Machine-learning estimates, not calculations

cubic iridium(111)/orthorhombic tungsten ditelluride (001) interface
functional: estimated r2SCAN+rVV10
work of separation: 1.46 J/m²

tetragonal praseodymium oxytelluride (101)/rhombohedral strontium nitride iodide (11-20) interface
functional: estimated r2SCAN+rVV10
work of separation: 1.04 J/m²

Pm-3m HfRu(100) on Fm-3m NbN(100)
functional: estimated r2SCAN+rVV10
work of separation: 5.09 J/m²

hexagonal niobium nitride (10-10)/α-Al(111) interface
functional: estimated r2SCAN+rVV10
work of separation: 1.98 J/m²

body-centered cubic niobium(110)/trigonal CaCd2Sb2(0001) interface
functional: estimated r2SCAN+rVV10
remark: this method failed a lab check: work of separation
work of separation: 1.94 J/m²

P63/mmc PtSn(10-10) on P6422 TaSi2(0001)
functional: estimated r2SCAN+rVV10
work of separation: 2.07 J/m²

tantalum nitride (11-20) [P-6m2]/tetragonal CoPt(101) interface
functional: estimated r2SCAN+rVV10
work of separation: 3.3 J/m²

half-Heusler TaRuSb(110)/rhombohedral Ca2PI(10-14) interface
functional: estimated r2SCAN+rVV10
work of separation: 1.14 J/m²

cubic Pd13Te3(111)/high-temperature hexagonal barium aluminate (0001) interface
functional: estimated r2SCAN+rVV10
remark: this method failed a lab check: work of separation
work of separation: 1.5 J/m²

P6/mmm ThIr5(0001) on R-3c Al2O3(01-12)
functional: estimated r2SCAN+rVV10
remark: this method failed a lab check: work of separation
work of separation: 2.05 J/m²

orthorhombic copper germanide (100)/orthorhombic YGe3(010) interface
functional: estimated r2SCAN+rVV10
work of separation: 2.28 J/m²

Pbcn V2C(110) on Fm-3m Au(100)
functional: estimated r2SCAN+rVV10
work of separation: 4.17 J/m²